crystal	method	remark	Schottky barrier height for electrons [eV]
Zr2Rh/gallium nitride (10-10) contact	ML-r²SCAN with HSE06 band edges	this method failed a lab check	0.76